A fitted model's guesses for materials that may not exist (not simulated directly).

Y2Zr4Ti3N3 (P-42_1m) by ML-r2SCAN meta-GGA -> net magnetization 0.001 μB/atom